According to ML-r2SCAN, Ga1 Rh3 Sn1 (#11) has a light transmittance τv of a 10 nm layer of 23.0 %. According to ML-r2SCAN, Al2 Fe1 Mn3 Os2 (#160) has a light transmittance τv of a 10 nm layer of 19.5 %.